- HfN (100) (Fm3̄m)/TmTl (110) (Pm3̄m): ML-r2SCAN+rVV10 (remark: this method failed a lab check) work of separation 2.0 J/m²